Compound, Symmetry, System, Method, Remark, Result
I4/mmm NbGa3(112) on I4/mcm W5Si3(110), -, -, ML-r2SCAN+rVV10, this method failed a lab check, work of separation 3.72 J/m²
Li4Si5S8, I-4, (101) surface, ML-r²SCAN, -, ionization energy 5.16 eV